Machine-learning estimates, not calculations

Formula, Functional, Remark, Interfacial work of separation [J/m²]
Pm-3m LaPd3(100) on P21/m Ir4Si5(001), surrogate r2SCAN+rVV10, -, 4.06
Im-3m V(110) on P63/mmc CuAlO2(11-20), surrogate r2SCAN+rVV10, this method failed a lab check: work of separation, 2.33
film of CrSi2-type TaGe₂ (0001) on cubic Nb₃Ge (111), surrogate r2SCAN+rVV10, -, 3.6
film of hexagonal Sm (0001) on cubic ZnTe (110), surrogate r2SCAN+rVV10, this method failed a lab check: work of separation, 1.6
Al(001) on TaN-ended Ta2N(−12−11) (ε-Fe2N structure), surrogate r2SCAN+rVV10, "this method has passed no lab check, and failed one on pairs that react", 3.09
film of hexagonal Co (101̄0) on hexagonal Mg (0001), surrogate r2SCAN+rVV10, -, 2.78
film of cubic AuZn (100) on cubic LaN (100), surrogate r2SCAN+rVV10, this method failed a lab check: work of separation, 1.69
C2/m Nb2Se(100) on Pnma Ca2Sn(100), surrogate r2SCAN+rVV10, this method failed a lab check: work of separation, 1.26
film of PbFCl-type NdSF (001) on cubic RbF (100), surrogate r2SCAN+rVV10, -, 0.45
P-6m2 MoP(10-11) on Im-3m Nb(100), surrogate r2SCAN+rVV10, -, 4.29
film of hexagonal LaGa₂ (0001) on monoclinic XeF₃ (101̄), surrogate r2SCAN+rVV10, this method failed a lab check: work of separation, 10.39
film of cubic KMgF₃ (100) on cubic MgSe₂ (100), surrogate r2SCAN+rVV10, -, 0.47
film of cubic Co₂MnSi (111) on α-Ti₃SiC₂ (0001), surrogate r2SCAN+rVV10, -, 4.97
film of hexagonal WC (112̄0) on anti-ThCr2Si2-type Gd₂BiO₂ (001), surrogate r2SCAN+rVV10, -, 3.17
film of cubic LaMg₂ (111) on rhombohedral AgScO₂ (112̄0), surrogate r2SCAN+rVV10, this method failed a lab check: work of separation, 2.39
film of trigonal CaI₂ (0001) on tetragonal FeGa₃ (111), surrogate r2SCAN+rVV10, -, 0.29
film of monoclinic Nb₂Se₃ (101̄) on cotunnite-type BaH₂ (001), surrogate r2SCAN+rVV10, this method failed a lab check: work of separation, 0.6
film of rhombohedral NaRhO₂ (101̄4) on cubic GeTe (100), surrogate r2SCAN+rVV10, -, 1.27
film of hexagonal LaGa₂ (101̄1) on tetragonal NbRu (111), surrogate r2SCAN+rVV10, -, 3.38
film of cubic LaMg₂ (111) on hexagonal MnBi (101̄0), surrogate r2SCAN+rVV10, -, 1.65
film of anti-ThCr2Si2-type La₂BiO₂ (103) on γ-KNO₃ (112̄0), surrogate r2SCAN+rVV10, this method failed a lab check: work of separation, 0.69
film of face-centered cubic Al (110) on tetragonal MoB (001), surrogate r2SCAN+rVV10, -, 2.89
Pt (111) coating on C-terminated WC (0001), surrogate r2SCAN+rVV10, "this method has passed no lab check, and failed one on pairs that react", 4.65
film of cubic LaPd₃ (111) on tetragonal Ba₄As₂O (001), surrogate r2SCAN+rVV10, this method failed a lab check: work of separation, 1.31